Surrogate-model predictions

## TaRu(111) (P4/mmm)/MoSi2(110) (I4/mmm) interface
ML-predicted r²SCAN+rVV10 results
ideal work of separation (W_sep): 5.06 J/m2

## RbLuO2(0001) (R-3m)/C(111) (Fd-3m) interface
ML-predicted r²SCAN+rVV10 results
ideal work of separation (W_sep): 0.54 J/m2

## NbRu(101) (P4/mmm)/ZrO2(100) (P42/nmc) interface
ML-predicted r²SCAN+rVV10 results
remark: this method failed a lab check: work of separation
ideal work of separation (W_sep): 2.29 J/m2

## Pm-3m LiTl(110) on P21/c As2S3(010)
ML-predicted r²SCAN+rVV10 results
remark: this method failed a lab check: work of separation
ideal work of separation (W_sep): 0.68 J/m2

## Nb3S4(11-20) (P63/m)/TaRu(110) (P4/mmm) interface
ML-predicted r²SCAN+rVV10 results
ideal work of separation (W_sep): 2.5 J/m2

## Ba2Nb5O9(001) (P4/mmm)/In(110) (I4/mmm) interface
ML-predicted r²SCAN+rVV10 results
ideal work of separation (W_sep): 0.9 J/m2

## AgMg(110)/PtSi(011) interface
ML-predicted r²SCAN+rVV10 results
remark: this method has passed no lab check, and failed one on pairs that react
separation work: 2.24 J/m2

## P63mc CdSe(10-10) on P-3m1 MgAl2C2(10-11)
ML-predicted r²SCAN+rVV10 results
ideal work of separation (W_sep): 0.67 J/m2

## TiAl3(112) (I4/mmm)/Cu3Au(100) (Pm-3m) interface
ML-predicted r²SCAN+rVV10 results
ideal work of separation (W_sep): 3.67 J/m2

## Cu(100) (Fm-3m)/ThS2(001) (Pnma) interface
ML-predicted r²SCAN+rVV10 results
remark: this method failed a lab check: work of separation
ideal work of separation (W_sep): 1.53 J/m2

## CaSO4(010) (Cmcm)/ZrO2(100) (Pca21) interface
ML-predicted r²SCAN+rVV10 results
ideal work of separation (W_sep): 0.76 J/m2

## P21/c MoO2(010) on R-3c Zr3O(0001)
ML-predicted r²SCAN+rVV10 results
ideal work of separation (W_sep): 4.27 J/m2

## P63/mmc AuSn(0001) on Fm-3m SrO(100)
ML-predicted r²SCAN+rVV10 results
remark: this method failed a lab check: work of separation
ideal work of separation (W_sep): 0.92 J/m2

## I41md TaAs(001) on F-43m CdSe(100)
ML-predicted r²SCAN+rVV10 results
remark: this method failed a lab check: work of separation
ideal work of separation (W_sep): 2.27 J/m2

## Cmcm TlI(111) on I-42d ZnCN2(110)
ML-predicted r²SCAN+rVV10 results
ideal work of separation (W_sep): 0.35 J/m2

## Ti3Ge(101) (I-4)/NbP(101) (I41md) interface
ML-predicted r²SCAN+rVV10 results
ideal work of separation (W_sep): 3.87 J/m2